According to ML-r2SCAN+rVV10, the barium tin antimonide Ba2Sn3Sb6 [Pnma] has a predicted direct-gap volume deformation potential aV of 0.28 eV.

According to ML-r²SCAN, Ga2SbO5 [I4/m] has a predicted direct-gap volume deformation potential aV of -1.58 eV.

According to ML-r2SCAN+rVV10, C5H9N2O8Lu [C2221] has a predicted direct-gap volume deformation potential aV of 0.83 eV.

At the ML-r²SCAN level, BeAl2Te4As2Se3 [I-4] shows a predicted direct-gap volume deformation potential aV of 0.92 eV.

According to ML-r²SCAN, the rubidium lithium vanadium oxide Rb2LiVO4 [C2/m] has a predicted direct-gap volume deformation potential aV of -0.73 eV.

According to ML-r²SCAN, Mg3Ti4Ge2O15 [Cmcm] has a predicted direct-gap volume deformation potential aV of -1.53 eV.

At the ML-r2SCAN+rVV10 level, the lithium cadmium tin selenide Li2CdSnSe4 [Pna2_1] shows a predicted direct-gap volume deformation potential aV of -1.45 eV.

At the ML-r²SCAN level, orthorhombic perchlorate of potash shows a predicted direct-gap volume deformation potential aV of -3.76 eV.